compound, theory, remark, electron Schottky barrier [eV]
NaCl-type PaN (100)/cubic SiGe (110) interface, ML-r²SCAN+rVV10 with HSE06 band edges, this method failed a lab check, 1.0